Estimates, from a fitted model

Columns: ML-estimated θ_D [K]; ML-estimated atomic volume Ω [Å³]; ML-estimated thermal conductivity [W/(m K)]; ML-estimated enthalpy of formation from the elements [eV/atom]
Al2B3Sb5 | 362 22 31 0.06
Ba8Ga5.1Ge40.9 | 258 23 5.3 -0.30
TbPSe | 312 21 2.3 -1.60
BaPd2As1.97P0.03 | 244 21 21 -0.81
Rh3Re7 | 431 14.4 49 -0.17
CeHg3Ge7 | 196 22 9 -0.17
TeSrEr | 196 33 6.8 -1.31
LuAl6V6 | 506 15.5 10 -0.30
Al20Mo4Si | 529 15.5 18 -0.24
Fe3SnN | 365 11.8 8 -0.10
LaTi2Si4 | 523 17.4 10 -0.72
DyOs2P2 | 322 15.6 17 -0.83
NbSn | 304 21 10 -0.25
SrCo2Sb2 | 222 21 11 -0.46
Pb0.4Sn0.55Se0.45Te0.6 | 175 31 0.63 -0.38
RhBiAs | 289 20 5.8 -0.35
MgSe2 | 300 22 2.9 -0.99
Co4AlLa | 312 15.0 13 -0.25
YZrSb2Rh2 | 304 21 2.9 -1.10
SrFe2SeS2 | 249 22 1.6 -1.12
Ta0.7Ni0.3 | 303 15.8 13 -0.18
CdRhNd4 | 174 28 0.69 -0.44
Hf4Cu3CaO12 | 491 11.2 2.7 -2.89
P5Pd12 | 224 14.4 13 -0.53
Na0.03K0.97Bi2 | 122 36 19 -0.34
LuGePd | 263 18.3 13 -1.00
cubic PdBiSc (No. 216) | 251 22 4.8 -0.93
CaRhHf | 208 22 19 -0.57
ordered CoAs0.5Sb0.5 | 356 15.1 18 -0.25
Er3Zr2Ni2Ag3Sb5 | 254 21 8 -0.73
Sm0.42Gd0.58 | 164 33 6.2 -0.05
SiCr6Ni6 | 496 11.6 4.4 -0.16